Rough figures, taken from calculations and perturbed at random.

The entry for a nitrogen interstitial in aluminum nitride (AlN) records the approximate DFT-r2SCAN transition level above valence band (+3/+2) as about -0.57 eV.
Q: What is the approximate DFT-r2SCAN free energy of segregation to grain boundaries for Y in Au at 900 K? A: -0.3 eV.
Applied to In in Pd at 550 K, approximate DFT-r2SCAN gives the segregation energy at the deepest site as about -0.2 eV.
With approximate DFT-HSE06, the binding energy (positive if they attract) (between neutral defects) for the aluminum–lithium complex (Al_Si–Li_i) in alpha-quartz silica (P3_221) is 7.09 eV.
We consider Na in an interfacial interstitial site of the Ge-on-Si(111) heterostructure (sheet concentration of 1.95×10¹⁴ atoms/cm²), for which the approximate DFT-HSE06 segregation energy (from the interior of Ge) is -0.04 eV.
The approximate r²SCAN (Ansatz, on a learned potential's structure, mesh ang: 32) functional places the segregation energy per defect for a Σ = 5 (210) boundary in copper containing carbon in interstitial void 2 at about -0.63 eV.
Q: What is the approximate DFT-HSE06 segregation energy (from the interior of In0.25Ga0.75As) for P in place of As at the interface of In0.25Ga0.75As on GaAs(001) (1.56×10¹⁴ per cm²)? A: 0.00 eV.
As for Ge/AlAs1−xPx (x = 0.5) grown on Ge(110), the hole barrier from the first layer into the second with approximate HSE06 + SOC comes out at about 1.32 eV.
